Surrogate-model predictions

P63mc MgTe(11-20) on I41/a SrMoO4(001) by surrogate r²SCAN+rVV10 => work of separation per unit area 0.7 J m-2
β-Mo2N(100)/hexagonal hafnium(10-10) stack by surrogate r²SCAN+rVV10 => work of separation per unit area 4.21 J m-2
hexagonal praseodymium(0001)/orthorhombic Ca3SiO(100) stack by surrogate r²SCAN+rVV10 (remark: this method failed a lab check: work of separation) => work of separation per unit area 1.08 J m-2
trigonal platinum disulfide (0001)/cubic iron monosilicide (100) stack by surrogate r²SCAN+rVV10 => work of separation per unit area 1.58 J m-2
tantalum(110)/lithium oxide (110) (antifluorite type) by surrogate r²SCAN+rVV10 (remark: this method failed a lab check: a work of adhesion's change between two substrates) => interface separation energy 2.05 J m-2
cubic Pd13Te3(100)/cubic cobalt aluminide (100) stack by surrogate r²SCAN+rVV10 => work of separation per unit area 4.27 J m-2
P63/mmc NbSe2(0001) on P63/mmc AgAlO2(10-10) by surrogate r²SCAN+rVV10 (remark: this method failed a lab check: work of separation) => work of separation per unit area 0.41 J m-2
Pnma Ni3B(010) on P63/mmc Hf2S(0001) by surrogate r²SCAN+rVV10 => work of separation per unit area 5.21 J m-2
Ruddlesden-Popper Ba2ZrS4(001)/spinel magnesium orthogermanate (110) stack by surrogate r²SCAN+rVV10 => work of separation per unit area 0.93 J m-2
tetragonal tetrapalladium sulfide (001)/cubic carbon(100) stack by surrogate r²SCAN+rVV10 (remark: this method failed a lab check: work of separation) => work of separation per unit area 3.36 J m-2
cubic scandium dodecaboride (100)/hexagonal Nb3Te4(10-10) stack by surrogate r²SCAN+rVV10 => work of separation per unit area 1.43 J m-2
β-W(100)/cubic ScPd3(100) stack by surrogate r²SCAN+rVV10 => work of separation per unit area 4.4 J m-2
hexagonal titanium(10-10)/rhombohedral ZnPdF6(0001) stack by surrogate r²SCAN+rVV10 (remark: this method failed a lab check: work of separation) => work of separation per unit area 9.1 J m-2
C15 ScNi2(100)/cubic hafnium nitride (100) stack by surrogate r²SCAN+rVV10 => work of separation per unit area 2.73 J m-2
perovskite Ti3AlC(111)/D0a TaNi3(100) stack by surrogate r²SCAN+rVV10 => work of separation per unit area 4.59 J m-2
Fm-3m ScS(100) on P6/mmm YCu5(10-10) by surrogate r²SCAN+rVV10 => work of separation per unit area 1.46 J m-2
hexagonal cobalt(0001)/tetragonal SrCu2O2(101) stack by surrogate r²SCAN+rVV10 (remark: this method failed a lab check: work of separation) => work of separation per unit area 0.98 J m-2
α-Pt2Si(112)/orthorhombic dicalcium silicate (100) stack by surrogate r²SCAN+rVV10 (remark: this method failed a lab check: work of separation) => work of separation per unit area 0.89 J m-2
cubic niobium-tin(110)/cubic aluminum phosphide (110) stack by surrogate r²SCAN+rVV10 (remark: this method failed a lab check: work of separation) => work of separation per unit area 3.41 J m-2
tetragonal niobium phosphide (001)/orthorhombic LaRh(111) stack by surrogate r²SCAN+rVV10 => work of separation per unit area 2.95 J m-2
rhombohedral bismuth(01-12)/tetragonal nickel fluoride (100) stack by surrogate r²SCAN+rVV10 (remark: this method failed a lab check: work of separation) => work of separation per unit area 0.35 J m-2
rhombohedral magnesium cyanamide (01-12)/tetragonal zirconia(001) stack by surrogate r²SCAN+rVV10 => work of separation per unit area 0.95 J m-2
tetragonal pentamolybdenum trisilicide (100)/thortveitite-type indium disilicate (010) stack by surrogate r²SCAN+rVV10 (remark: this method failed a lab check: work of separation) => work of separation per unit area 2.78 J m-2
cubic silver chloride (100)/cubic gallium phosphide (100) stack by surrogate r²SCAN+rVV10 => work of separation per unit area 1.02 J m-2